Calculated results with some random noise added

When La on Hf's site next to Nb on Hf's site in monoclinic HfO2 is calculated with approximate HSE06, the binding energy of the neutral pair is 3.47 eV.